A fitted model's guesses for known or invented materials (not first-principles results):

We ran ML-r²SCAN+rVV10 with HSE06 band edges on cubic BaO (100) on chalcopyrite CuInTe₂ (103) and found that its VBO (film relative to the substrate) is -1.15 eV.

We ran ML-r²SCAN with HSE06 band edges on a Pt₃Pb/CdS (101̄0) stack (remark: this method failed a lab check) and found that its ΦBn is 0.42 eV.

When a neutral Cr vacancy in Cr3Al2Ge (P63/mmc) (Cr-rich) is calculated with ML-r²SCAN, the energy of formation is 0.81 eV.

We ran ML-r²SCAN+rVV10 on 73.9Ta₂O₅·26.1TiO₂ glass (remark: a learned potential made the glass) and found that its mass density is 7.09 g/cm3.

We ran ML-r²SCAN+D4 on rhombohedral Cu₃Ni₃S₈(101̄1) (#166) and found that its workfunction is 5.39 eV.

When triclinic Ag₁₆Ga₈Al₈OS₃₁ (#1) is calculated with ML-HSEsol, the predicted band gap is 2.51 eV.

We ran ML-r²SCAN with HSE06 band edges on a vacant oxygen site in monoclinic C₁₀H₆O₄ (#14) (growth conditions most conducive to defect formation) (remark: further charges may be stable) and found that its ΔHf (EF = E_VBM + Eg/2) is 1.25 eV.

When the (01-12) surface of FeNi2Si (R-3m) is calculated with ML-r²SCAN, the workfunction is 4.73 eV.

We ran ML-r²SCAN on tetragonal PdSb₂O₄(100) (#122) and found that its surface energy σ is 0.29 J m⁻².

We ran ML-GGA-PBEsol on rhombohedral Be₄BPS₄(0001) (#160) and found that its surface energy σ is 1.17 J m⁻².

We ran an ML model of the study of a defect (r²SCAN, against HSE06's band edges) on a potassium interstitial defect in orthorhombic strontium scandate (#63) (remark: further charges may be stable) and found that its E_form (mid-gap Fermi level, growth conditions favoring the defect) is 4.61 eV.

We ran ML-r²SCAN on a ZnGa/amorphous Al₂O₃ stack (remark: a learned potential made the glass) and found that its ideal work of separation with unrelaxed surfaces is 0.76 J m⁻².

We ran ML-r²SCAN on monoclinic Ba₃Cu₄In₂ (#12) and found that its ħω_p is 2.93 eV.

We ran ML-r²SCAN on rhombohedral Sc₂ZrS (#160) and found that its ħω_p is 2.52 eV.

When cubic SrHg (110) grown on monoclinic Lu₂SiO₅ (111̄) is calculated with ML-r²SCAN+rVV10 (remark: this method failed a lab check), the ideal work of separation (W_sep) is 1.18 J m⁻².

We ran ML-GGA-PBEsol on hexagonal Ti₂NiC (#194) and found that its shear modulus μ is 61 GPa.

When rhombohedral Ca₂Si₃Se₈ (#166) is calculated with ML-r²SCAN and HSE06, the ion-clamped dielectric constant is 6.03.

When trigonal ordered LiAl₀.₅Ga₀.₅O₂ (#149) is calculated with ML-r²SCAN (remark: without LO-TO splitting), the top zone-centre optical mode is 783 cm^-1.

We ran ML-r²SCAN on amorphous SiO2/HfO2 with an oxide layer of 75% V and 25% Eu (remark: a learned potential made the glass; this method failed a lab check; the HfO2 is largely crystalline) and found that its threshold voltage shift ΔVth is -0.255 V.

We ran ML-HSE06 + SOC on the GaAsSb (Sb content 56.25%)/InPSb (Sb content 56.25%) heterojunction grown on InP(001) (remark: this method failed a lab check) and found that its VBO (first layer relative to the second layer) is -0.17 eV.

We ran ML-r²SCAN on tetragonal Fe₂Rh₅Ir (#139) and found that its ħω_p is 4.86 eV.

When I4/mmm Bi2O2Te(103) on I-42d ZnSnAs2(110) is calculated with ML-r²SCAN+rVV10 (remark: this method failed a lab check), the ideal work of separation (W_sep) is 0.73 J m⁻².

When an ErPt₂/3C-SiC (100) stack is calculated with ML-r²SCAN with HSE06 band edges (remark: this method failed a lab check; 4f levels left out), the ΦBn is 0.66 eV.

We ran ML-r²SCAN+rVV10 with HSE06 band edges on hexagonal MoTe₂ (0001) on tetragonal CuGaSe₂ (103) and found that its VBO (film relative to the substrate) is 0.18 eV.

When a Cu₂As/Si (111) stack, with Ir segregation is calculated with ML-r²SCAN, the areal energy density of the interface is -0.15 J m⁻².

We ran ML-HSE06 + SOC on the InN/AlGaN (Al content 56.25%) heterojunction grown on GaN(101̄0) (remark: this method failed a lab check) and found that its CBO (second layer relative to the first layer) is 1.70 eV.

We ran an ML model of the study of a defect (r²SCAN, against HSE06's band edges, with one trapped carrier's self-interaction removed) on a lanthanum-for-aluminum substitution in rhombohedral ordered Ga₀.₅Al₀.₅As₀.₅P₀.₅ (#160) (remark: further charges may be stable) and found that its E_form (mid-gap Fermi level, growth conditions favoring the defect) is 2.73 eV.

We ran ML-r²SCAN+rVV10 on antifluorite K₂Te (111) grown on antiperovskite K₃OI (100) (remark: this method failed a lab check) and found that its ideal work of separation (W_sep) is 0.49 J m⁻².

We ran ML-r²SCAN on a Ru₂Si/GaN (0001) stack and found that its areal energy density of the interface is 1.90 J m⁻².

When a Hf₃Zr/amorphous Al₂O₃ stack is calculated with ML-r²SCAN (remark: a learned potential made the glass; this method failed a lab check), the effective metal work function is 3.67 eV.

When tetragonal CaGa₂Al₄ (#119) is calculated with ML-r²SCAN, the shear modulus μ is 28.4 GPa.

When Ge₁₉Sb₃₃Se₄₈ glass is calculated with ML-r²SCAN+rVV10 (remark: a learned potential made the glass), the formation energy E_f is -0.11 eV per atom.